Output of a DFT surrogate for real and hypothetical materials (not first-principles results):

Task: estimate the ML-r2SCAN result for Mg4SnGe (R-3m) (at 300 K).
Answer: lattice thermal conductivity without isotope scattering 5.8 W/mK

Q: What does ML-r2SCAN give for Rb2Ca2Pb2Mg3Ge4S16 (I-42d, no. 122) (temperature: 300)?
A: The Tr(κ_L)/3 of the isotopically pure material at 300 K (BTE, r2SCAN functional) is 0.44 W/mK.

Task: estimate the ML-r²SCAN+rVV10 result for PbCdS2 (R-3m, no. 166) (calculated at 300 K).
Answer: lattice thermal conductivity without isotope scattering 1.41 W/mK

Q: What does ML-r2SCAN give for Ga4As3P (P2_1/c, no. 14)?
A: The Tr(κ_L)/3 of the isotopically pure material at 300 K (BTE, r2SCAN functional) is 29.1 W/mK.

Task: estimate the ML-r2SCAN result for CdHgS2 (P-4m2).
Answer: Tr(κ_L)/3 of the isotopically pure material at 300 K (BTE, r2SCAN functional) 1.30 W/mK

Task: estimate the ML-r²SCAN+rVV10 result for LuAu2ScSe4 (P2_1/c, no. 14).
Answer: Tr(κ_L)/3 of the isotopically pure material at 300 K (BTE, r2SCAN functional) 0.84 W/mK

Task: estimate the ML-r2SCAN result for NaScO2 (R-3m, no. 166).
Answer: Tr(κ_L)/3 of the isotopically pure material at 300 K (BTE, r2SCAN functional) 12.6 W/mK

Q: What does ML-r²SCAN+rVV10 give for Ba2CoS3 (Pnma, no. 62) (calculated at 300 K)?
A: The lattice thermal conductivity without isotope scattering is 2.65 W/mK.

Q: What does ML-r²SCAN+rVV10 give for NdPtBr (P-3m1) (temperature: 300)?
A: The Tr(κ_L)/3 of the isotopically pure material at 300 K (BTE, r2SCAN functional) is 1.66 W/mK.

Task: estimate the ML-r2SCAN result for Ba3SrGe2O8 (P-3m1, no. 164).
Answer: Tr(κ_L)/3 of the isotopically pure material at 300 K (BTE, r2SCAN functional) 1.10 W/mK

Q: What does ML-r2SCAN give for MgSr3O4 (Pmn2_1, no. 31)?
A: The Tr(κ_L)/3 of the isotopically pure material at 300 K (BTE, r2SCAN functional) is 5.9 W/mK.

Q: What does ML-r²SCAN+rVV10 give for Ag2ZnGeS4 (Pmn21) (at 300 K)?
A: The lattice thermal conductivity without isotope scattering is 1.08 W/mK.

Task: estimate the ML-r2SCAN result for Al2SnO5 (P-1, no. 2) (calculated at 300 K).
Answer: lattice thermal conductivity without isotope scattering 11.4 W/mK

Q: What does ML-r2SCAN give for TiSb6S2O17 (P-43m) (at 300 K)?
A: The lattice thermal conductivity without isotope scattering is 1.00 W/mK.

Q: What does ML-r2SCAN give for PrZnAsO (R-3m, no. 166) (calculated at 300 K)?
A: The lattice thermal conductivity without isotope scattering is 7.2 W/mK.

Q: What does ML-r2SCAN give for NaYbS2 (R-3m) (at 300 K)?
A: The lattice thermal conductivity without isotope scattering is 5.2 W/mK.